These calculated values have been blurred a little, so none is exact

monoclinic HfO2 (space group P21/c), La on Hf's site next to interstitial Cu by approximate HSE06 -> pairing energy ((La(Hf)–Cu(i))²⁺ formed from La(Hf)⁰ + Cu(i)²⁺, positive means attraction) 1.13 eV
alpha-Al2O3 (space group R-3c), Y on the Al site complexed with a vacant O site by approximate HSE06 -> acceptor level (0/-) above Ev 6.79 eV
HfZrO4 (space group Pc), Al on the Zr site complexed with Si on the Hf site, atomically ordered alloy by approximate HSE06 -> pairing energy ((Al(Zr)–Si(Hf))⁻ formed from Al(Zr)⁻ + Si(Hf)⁰, positive means attraction) 0.13 eV
zinc blende SiC, B on the C site complexed with P on the Si site by approximate HSE06 -> pairing energy (EF at the CBM, positive means attraction) 1.26 eV
β-Ga2O3 (space group C2/m), Be on the Ga site complexed with Be on the Ga site by approximate HSE06 -> pairing energy ((Be(Ga)–Be(Ga))²⁻ formed from Be(Ga)⁻ + Be(Ga)⁻, positive means attraction) -0.08 eV
monoclinic ZrO2 (space group P21/c), La on Zr's site next to a vacancy of O by approximate HSE06 -> donor level (+/0) above Ev 3.91 eV
wurtzite AlN (space group P63mc), Li on Al's site next to interstitial H by approximate HSE06 -> donor level (+/0) below Ec 4.74 eV